Learned estimates of DFT results for materials that may not exist (not first-principles results)

| compound | space group | case | method | remark | ionization energy [eV] |
|---|---|---|---|---|---|
| (111)-oriented PbSm₂ZrO₇ surface | P4̄m2 | from the bulk band edges | ML-HSE06 hybrid DFT | 4f levels left out | 7.05 |
| Rb<sub>3</sub>Cu<sub>2</sub>Br<sub>7</sub> (010) | Ccce, No. 68 | from the bulk band edges | ML-r2SCAN+rVV10 | - | 5.17 |
| Na<sub>4</sub>Pu<sub>5</sub>AsS<sub>8</sub>O<sub>4</sub> (30-32) | P321, No. 150 | from the bulk band edges | ML-r2SCAN meta-GGA | - | 4.33 |
| Sr<sub>2</sub>PdO<sub>4</sub> (010) | Cmmm, No. 65 | from the bulk band edges | ML-HSE06 hybrid DFT | - | 4.52 |
| In<sub>15</sub>AgTe<sub>2</sub>As<sub>2</sub>S<sub>14</sub> (110) | Cmc2<sub>1</sub>, No. 36 | from the bulk band edges | ML-r2SCAN+rVV10 | - | 5.64 |
| BaPd<sub>2</sub>S<sub>4</sub> (001) | P2<sub>1</sub>/m, No. 11 | from the bulk band edges | ML-HSE06 hybrid DFT | - | 3.84 |
| Li<sub>2</sub>Mg<sub>3</sub>Ni<sub>2</sub>AlO<sub>8</sub> (01-1) | P-1, No. 2 | from the bulk band edges | ML-r2SCAN+U | - | 4.72 |
| Cs2RbBeH5 | P321 | (11-21) surface, from the bulk band edges | ML-r2SCAN meta-GGA | - | 3.82 |
| ferroelectric sodium nitrite (101) | - | from the bulk band edges | ML-r2SCAN+rVV10 | - | 5.83 |
| Ba<sub>2</sub>ZrAl<sub>2</sub>B<sub>32</sub> (001) | Pnma, No. 62 | from the bulk band edges | ML-r2SCAN meta-GGA | - | 4.24 |
| TlAlSb<sub>2</sub>O<sub>8</sub> (0001) | P-3m1, No. 164 | from the bulk band edges | ML-r2SCAN+U | - | 8.23 |
| Sr(OH)I | Pnma | (001) surface, from the bulk band edges | ML-r2SCAN meta-GGA | - | 6.34 |
| C<sub>14</sub>H<sub>10</sub>N<sub>6</sub>O<sub>4</sub>Zn (101) | Cc, No. 9 | from the bulk band edges | ML-r2SCAN meta-GGA | - | 6.60 |
| La<sub>3</sub>MgAlS<sub>7</sub> (10-10) | P6<sub>3</sub>, No. 173 | from the bulk band edges | ML-r2SCAN meta-GGA | - | 5.59 |
| Pb2CeCl8 | Pmmm | (001) surface, from the bulk band edges | ML-HSE06 hybrid DFT | - | 7.80 |
| AgUS<sub>3</sub> (20-1) | C2/m, No. 12 | from the bulk band edges | ML-r2SCAN+rVV10 | - | 5.85 |
| La<sub>2</sub>S<sub>5</sub>O<sub>13</sub> (011) | P-1, No. 2 | from the bulk band edges | ML-HSE06 hybrid DFT | - | 7.69 |
| AuIn<sub>2</sub>PSe<sub>2</sub> (332) | I-4m2, No. 119 | from the bulk band edges | ML-r2SCAN+rVV10 | - | 5.11 |
| CdSiAsSe<sub>4</sub> (211) | I-4, No. 82 | from the bulk band edges | ML-HSE06 hybrid DFT | - | 6.06 |
| C<sub>16</sub>H<sub>20</sub>O (100) | P2<sub>1</sub>, No. 4 | from the bulk band edges | ML-HSE06 hybrid DFT | - | 5.46 |
| Pt5H5CoN5O3 | P-1 | (001) surface, from the bulk band edges | ML-r2SCAN+rVV10 | - | 4.40 |
| BaSn4Te5 | Immm | (011) surface, from the bulk band edges | ML-r2SCAN+rVV10 | - | 4.16 |
| calcium zirconium sulfide (101) | Pnma, No. 62 | from the bulk band edges | ML-r2SCAN+rVV10 | - | 6.07 |
| AgIn<sub>2</sub>SbS<sub>2</sub> (100) | I-4m2, No. 119 | from the bulk band edges | ML-r2SCAN+rVV10 | - | 5.04 |
| Bi<sub>6</sub>Pb<sub>2</sub>Se<sub>12</sub>S<sub>3</sub> (100) | C2, No. 5 | from the bulk band edges | ML-HSE06 hybrid DFT | - | 5.44 |
| FeSn<sub>2</sub>F<sub>6</sub> (100) | P2<sub>1</sub>/c, No. 14 | from the bulk band edges | ML-HSE06 hybrid DFT | - | 5.52 |
| BaCa<sub>2</sub>V<sub>2</sub>O<sub>8</sub> (3-2-12) | R-3, No. 148 | from the bulk band edges | ML-r2SCAN meta-GGA | - | 7.28 |
| potassium magnesium carbonate (01-15) | R-3, No. 148 | from the bulk band edges | ML-r2SCAN meta-GGA | - | 5.57 |
| Rb2ZnGe2Sb2Pt | P-1 | (102) surface, from the bulk band edges | ML-HSE06 hybrid DFT | - | 3.58 |
| potassium pentachloronitrosylruthenate(II) | Pnma, No. 62 | (101) surface plane, from the bulk band edges | ML-HSE06 hybrid DFT | - | 6.89 |
| CaIF (103) | P4/nmm, No. 129 | from the bulk band edges | ML-HSE06 hybrid DFT | - | 6.58 |
| Ca<sub>2</sub>YMoO<sub>6</sub> (10-1) | P2<sub>1</sub>/c, No. 14 | from the bulk band edges | ML-r2SCAN+U | - | 4.19 |